These calculated values have been blurred a little, so none is exact

{"compound": "hcp Co", "system": "vanadium–vacancy pair moving on the cobalt sublattice", "method": "approximate DFT-r2SCAN", "ΔEm for 3D migration [eV]": 0.56}
{"compound": "C-type Sc2O3", "system": "complex of F replacing an O atom and a H interstitial", "method": "approximate HSE06", "E_B (neutral) [eV]": 3.73}